Properties predicted by machine learning for materials that may not exist (not first-principles results)

[ML-r²SCAN with HSE06 band edges] Cu3GaAl2Se6 (C2), Mg on Cu's site (remark: further charges may be stable): charge-state transition level (1+/0) referenced to the VBM = 1.86 eV
[ML-HSE06] glassy silicon aluminum yttrium lanthanum oxynitride (Al/(Si+Al+Y+La) = 0.26, Y/(Si+Al+Y+La) = 0.09, La/(Si+Al+Y+La) = 0.04, N/(N+O) = 0.06) (remark: a learned potential made the glass): estimated Eg (with band tails) = 5.13 eV
[ML-r²SCAN+rVV10] amorphous Mg62Zn38 oxide (remark: a learned potential made the glass): formation energy per atom = -2.31 eV/atom
[ML-r2SCAN] interface between PdIn and diamond(110): interface energy = 4.65 J m-2
[ML-r²SCAN+rVV10 with HSE06 band edges] HgZnSe2 (P-4m2), Li on Zn's site, in the growth that favours it most (remark: further charges may be stable): formation energy for EF in the middle of the band gap = 0.22 eV
[ML-HSE06] Ni6SiO8 (Fm-3m): estimated E_gap = 4.70 eV
[ML-r²SCAN+U] Ti2FeKO6 (C2/c), (010) surface plane, from the bulk band edges: ionization potential = 6.28 eV
[ML-HSE06] AgSbSeS (R3m), F on S's site (remark: further charges may be stable): charge-state transition level (1+/0) referenced to the VBM = 0.99 eV
[ML-r2SCAN] InAu2PtBa6 (R3): heat of formation = -0.59 eV/atom
[ML-r²SCAN+rVV10 with HSE06 band edges] MnGaAlTe3Se (P1), N on Se's site (remark: further charges may be stable): charge-state transition level (0/1−) referenced to the VBM = 0.22 eV
[ML-r²SCAN with HSE06 band edges] C12H18O5 (Pc), oxygen vacancy (V_O), in the growth that favours it most (remark: further charges may be stable): formation energy for EF in the middle of the band gap = 0.89 eV
[ML-r²SCAN+rVV10] CoIrTe4 (P2/m): K0 = 57 GPa